Estimates from a network trained on simulations for real and hypothetical materials (not calculations):

## cubic Ca2Pt (Fm-3m)
ML-DFT-r2SCAN results
intensity reflection coefficient at 650 nm: 67.7 %

## orthorhombic Sr5Ga2 (Ibam)
ML-DFT-r2SCAN results
intensity reflection coefficient at 650 nm: 56.4 %